Rough figures, taken from calculations and perturbed at random

bulk 2H-MoS2, nearest-neighbor pair of a Mo vacancy and an O atom occupying a S site; approximate HSE06 (remark: O_S–v_Mo(-3) may not be converged; at or just beyond a band edge in HSE06); -2/-3 charge-state transition energy above the VBM: 1.2 eV
α-quartz SiO2, C on O's site next to a vacancy of O; approximate HSE06 (remark: C_O–v_O(+2) has rearranged away from the named sites; the host may rearrange around C_O–v_O(+2); a lower state of C_O–v_O(+2) may be missing; C_O–v_O(+2) may not be converged; C_O–v_O(+1) has rearranged away from the named sites); thermodynamic charge transition level (+2/+1) from the valence band: 1.16 eV
4H-SiC, F_C-V_Si pair; approximate HSE06; transition level for +2/+1 relative to the VBM: 0.44 eV